| crystal | space group | theory | remark | maximum zone-center phonon frequency (no LO-TO splitting) [cm-1] |
|---|---|---|---|---|
| NaTbSe2 | R-3m | ML-r2SCAN | without LO-TO splitting | 192 |
| In4SiTe4 | I-4 | ML-HSEsol | without LO-TO splitting | 388 |
| Rb2TeS4 | C2/m | ML-r2SCAN+rVV10 | without LO-TO splitting | 465 |
| Sn3As2 | R-3m | ML-r2SCAN | without LO-TO splitting | 163 |
| Sr3MoO6 | C2 | ML-r2SCAN | without LO-TO splitting | 776 |
| Ag2Mn3(P2O7)2 | P-1 | ML-r2SCAN+U | without LO-TO splitting | 1160 |
| BaIn2Sn3O10 | C2/m | ML-r2SCAN | without LO-TO splitting | 706 |
| HfMn4Ga2Si5 | P-1 | ML-r2SCAN | without LO-TO splitting | 449 |
| C12H8INO2 | Fdd2 | ML-r2SCAN | without LO-TO splitting | 3136 |
| Ba3SrCa6As8 | P-1 | ML-r2SCAN | without LO-TO splitting | 261 |
| Co3ScO6 | Ia-3 | ML-r2SCAN | without LO-TO splitting | 697 |
| Sr3CoInS6 | R-3c | ML-r2SCAN+U | without LO-TO splitting | 329 |
| LaSb3(AsO4)6 | R3 | ML-r2SCAN | without LO-TO splitting | 1013 |
| RaCa3Ti4O12 | Pm | ML-r2SCAN | without LO-TO splitting | 819 |
| Y3As2RhO11 | R-3 | ML-r2SCAN | without LO-TO splitting | 816 |
| Ba2AuBi | P4/mmm | ML-r2SCAN | without LO-TO splitting | 105 |